Predictions of a model fitted to DFT for real and hypothetical materials (not calculations)

ML-r2SCAN+rVV10 run on Fe2O3 (10-11) (R-3c)/Nb2O5 (100) (C2/c) junction (remark: this method failed a lab check) finished: ideal work of separation (W_sep) = 1.54 J/m²
ML-r2SCAN+rVV10 run on P31c Si3N4(10-10) on Pnnm InS(100) (remark: this method failed a lab check) finished: ideal work of separation (W_sep) = 1.30 J/m²
ML-r2SCAN+rVV10 run on Sb2S3 (100) (Pnma)/LaCuO2 (01-12) (R-3m) junction (remark: this method failed a lab check) finished: ideal work of separation (W_sep) = 0.49 J/m²
ML-r2SCAN+rVV10 run on LuIr2 (111) (Fd-3m)/MgS (100) (Fm-3m) junction (remark: this method failed a lab check) finished: ideal work of separation (W_sep) = 1.58 J/m²